Estimates, from a fitted model

For each compound: ML-estimated highest phonon frequency [cm⁻¹]; ML-estimated atomic volume [Å³]; ML-estimated indentation hardness [GPa]; ML-estimated formation enthalpy [eV/atom]; ML-estimated total thermal conductivity [W/(m K)]
SnSe0.98S0.02: 190, 26.7, 0.65, -0.45, 1.42
MgGeAs2: 310, 24.3, 5.5, -0.34, 8.4
SiP3 (R-3m): 530, 16.68, 6.6, -0.17, 22.6
InP0.29Sb0.71: 300, 31.4, 3.10, -0.19, 5.1
Cs0.3K0.7Mg2BO3F2: 1300, 13.47, 5.1, -3.13, 2.64